Machine-learning estimates, not calculations

Task: estimate the ML-predicted r2SCAN+rVV10 result for YRh2 (100) (Fd-3m) on top of HfGe2 (001) (Cmcm).
Answer: work of separation 3.3 J/m²

Task: estimate the ML-predicted r2SCAN+rVV10 result for PdCoO2 (01-12) (R-3m) on top of Fe3Al (111) (Fm-3m).
Answer: work of separation 3.2 J/m²

Task: estimate the ML-predicted r2SCAN+rVV10 result for Hf (0001) deposited on LiF (001) (remark: this method failed a lab check: a work of adhesion's change between two substrates).
Answer: work of separation 0.5 J/m²

Q: What does ML-predicted r2SCAN+rVV10 give for YSe (100) (Fm-3m) on top of LaYO3 (100) (Pnma) (remark: this method failed a lab check: work of separation)?
A: The work of separation is 1.2 J/m².

Q: What does ML-predicted r2SCAN+rVV10 give for Al (110) (Fm-3m) on top of CuSe2 (001) (Pnnm)?
A: The work of separation is 1.8 J/m².

Q: What does ML-predicted r2SCAN+rVV10 give for Ag2ZnSiS4 (010) (Pc) on top of CaMg2As2 (10-11) (P-3m1)?
A: The work of separation is 0.6 J/m².

Task: estimate the ML-predicted r2SCAN+rVV10 result for LiH (100) (Fm-3m) on top of Cs2TeBr6 (100) (Fm-3m).
Answer: work of separation 0.1 J/m²

Task: estimate the ML-predicted r2SCAN+rVV10 result for RuAl (111) (Pm-3m) on top of ThN (111) (Fm-3m).
Answer: work of separation 4.8 J/m²

Q: What does ML-predicted r2SCAN+rVV10 give for TbAs (100) (Fm-3m) on top of Rb2Se (110) (Fm-3m) (remark: this method failed a lab check: work of separation)?
A: The work of separation is 0.6 J/m².

Task: estimate the ML-predicted r2SCAN+rVV10 result for R-3m PdCoO2(01-12) on F-43m AlAs(110) (remark: this method failed a lab check: work of separation).
Answer: work of separation 1.3 J/m²

Task: estimate the ML-predicted r2SCAN+rVV10 result for TiSi2 (010) (Cmcm) on top of MnF2 (100) (P42/mnm) (remark: this method failed a lab check: work of separation).
Answer: work of separation 1.5 J/m²

Q: What does ML-predicted r2SCAN+rVV10 give for HfS3 (001) (P21/m) on top of Ge2ON2 (100) (Cmc21)?
A: The work of separation is 0.4 J/m².

Q: What does ML-predicted r2SCAN+rVV10 give for SrCaSi (001) (Pnma) on top of NdNbO4 (22-1) (C2/c)?
A: The work of separation is 1.3 J/m².

Q: What does ML-predicted r2SCAN+rVV10 give for I4/mcm Hf2Si(211) on Fm-3m MgO(100) (remark: this method failed a lab check: work of separation)?
A: The work of separation is 1.1 J/m².

Task: estimate the ML-predicted r2SCAN+rVV10 result for Al (100) (Fm-3m) on top of CsCl (100) (Pm-3m) (remark: this method failed a lab check: work of separation).
Answer: work of separation 0.4 J/m²

Q: What does ML-predicted r2SCAN+rVV10 give for K (110) deposited on LiF (110) (remark: this method failed a lab check: a work of adhesion's change between two substrates)?
A: The work of separation is 0.3 J/m².

Task: estimate the ML-predicted r2SCAN+rVV10 result for Pm-3m ZrIr3(100) on P-4m2 Si3Ge(210) [diamond structure (310)] (remark: this method failed a lab check: work of separation).
Answer: work of separation 5 J/m²

Q: What does ML-predicted r2SCAN+rVV10 give for As2S3 (010) (P21/c) on top of BaMg2Sb2 (0001) (P-3m1)?
A: The work of separation is 0.5 J/m².

Task: estimate the ML-predicted r2SCAN+rVV10 result for I4/mmm Pa(110) on Pm-3m Pd3Sn(111).
Answer: work of separation 3.8 J/m²

Q: What does ML-predicted r2SCAN+rVV10 give for P-3m1 Ag2BaS2(0001) on Fd-3m Si(110)?
A: The work of separation is 1.2 J/m².

Q: What does ML-predicted r2SCAN+rVV10 give for Ge (111) (Fd-3m) on top of PbClF (001) (P4/nmm)?
A: The work of separation is 0.4 J/m².

Q: What does ML-predicted r2SCAN+rVV10 give for Pd (001) deposited on HfC (001) (remark: this method has passed no lab check, and failed one on pairs that react)?
A: The work of separation is 3.2 J/m².

Q: What does ML-predicted r2SCAN+rVV10 give for BaAg5 (11-21) (P6/mmm) on top of Nb3Sn (110) (Pm-3n)?
A: The work of separation is 2.3 J/m².

Q: What does ML-predicted r2SCAN+rVV10 give for R-3m HgIn(01-12) on P-6m2 NbN(10-10)?
A: The work of separation is 1.1 J/m².

Task: estimate the ML-predicted r2SCAN+rVV10 result for ZrO2 (110) (P21/c) on top of KLaTe2 (10-11) (R-3m).
Answer: work of separation 0.6 J/m²

Task: estimate the ML-predicted r2SCAN+rVV10 result for Fm-3m ZrN(100) on Pm-3m Cu3Au(100).
Answer: work of separation 2.4 J/m²

Q: What does ML-predicted r2SCAN+rVV10 give for Pd (111) deposited on WSi-terminated W5Si3 (110) (remark: this method has passed no lab check, and failed one on pairs that react)?
A: The work of separation is 4.8 J/m².

Q: What does ML-predicted r2SCAN+rVV10 give for P213 PtAl(100) on P-421c Pd4Se(100)?
A: The work of separation is 3.3 J/m².

Q: What does ML-predicted r2SCAN+rVV10 give for Mo2GaC (0001) (P63/mmc) on top of Zr5Al3C (0001) (P63/mcm)?
A: The work of separation is 4.6 J/m².

Task: estimate the ML-predicted r2SCAN+rVV10 result for Pd2B (010) (Pnnm) on top of CsS (101) (Immm) (remark: this method failed a lab check: work of separation).
Answer: work of separation 0.9 J/m²

Task: estimate the ML-predicted r2SCAN+rVV10 result for Cu (110) (Fm-3m) on top of BaSrTi2O6 (100) (I4mm) [perovskite (110)] (remark: this method failed a lab check: work of separation).
Answer: work of separation 1 J/m²

Q: What does ML-predicted r2SCAN+rVV10 give for HfO2 (110) (Fm-3m) on top of AgAlSe2 (101) (I-42d)?
A: The work of separation is 1.1 J/m².